Estimates, from a fitted model

# ML-estimated melting temperature [K]; ML-estimated incompressibility [GPa]; ML-estimated linear expansion coefficient [10⁻⁶ K⁻¹]
cesium tetrafluoroberyllate (Cs2BeF4), 813, 22, 30.6
Ga2Fe3Se2, 1166, 62, 14.2
Ni3Ir, 1759, 230, 10.5
La4Ge2As2Se13, 1230, 45, 13.0
TbZr, 1633, 57, 8.3
TiTe5, 895, 27, 14.6
Cs3AsS4, 933, 16, 30.9
Sc2Ta, 1834, 80, 8.6